Surrogate-model predictions

SrO(110) (rock salt structure) covered by Tl(0001)
functional: ML-predicted r²SCAN+rVV10
remark: this method failed a lab check: a work of adhesion's change between two substrates
reversible work per unit area to separate the interface into two free surfaces: 0.87 J/m^2

α-Co2Si(101) on tetragonal W2B(101)
functional: ML-predicted r²SCAN+rVV10
work per unit area to separate the interface into two free surfaces: 5.65 J/m^2

tetragonal V3B2(100) on α-W(110)
functional: ML-predicted r²SCAN+rVV10
work per unit area to separate the interface into two free surfaces: 5.87 J/m^2

NiAs-type RhTe(10-11) on tetragonal Co2B(211)
functional: ML-predicted r²SCAN+rVV10
work per unit area to separate the interface into two free surfaces: 3.12 J/m^2